Surrogate-model predictions

| Crystal | Space group | Case | Theory | Remark | +2/+1 thermodynamic level below the CBM [eV] |
|---|---|---|---|---|---|
| beta-Ga2O3 | C2/m | I on the O site next to a Mo_Ga substitution | ML-estimated HSE06 | shallow levels aren't counted | 1.58 |